Estimates, from a fitted model

Columns: ML-estimated volume modulus [GPa]; ML-estimated volume per atom [Å³/atom]; ML-estimated Debye temperature [K]
BiTeF, 36, 26, 151
PdAl2Se4, 32, 24, 221
Al2FeSnO5, 100, 12.3, 473
Al0.69Ga0.31PO4, 35, 13.0, 464
CaEr2Sn2 (P-3m1), 55, 28, 237
Dy2Ho2O7, 160, 14.0, 402
Mn3Fe2S8, 59, 17.7, 347
Rb24Si136, 80, 21, 446
Cd0.97Hg0.03Se, 52, 28, 180
BaIn2(SiO4)2, 90, 13.7, 395
Al2.01SiO4.43F1.88H0.12, 160, 9.4, 842
EuCoO3, 180, 10.8, 441
LaMn0.28Ga0.72O3, 160, 12.2, 442
Mg6Ta3Ag9SO20, 110, 12.7, 341
Mg3Ni2PbO7, 150, 10.5, 483
Pt0.1Ru0.9, 310, 13.8, 494
CoB6, 220, 7.3, 966
Ba0.98Ni0.02Se, 41, 35, 202
CGaV2, 190, 12.0, 592
GdMoC2, 180, 13.2, 448
GdPd2.76Se0.24B0.44, 140, 16.1, 235
AlTe, 28, 29, 199
Na14P2(N2O)3, 49, 14.1, 440
Co8.52Fe0.48S8, 110, 14.2, 424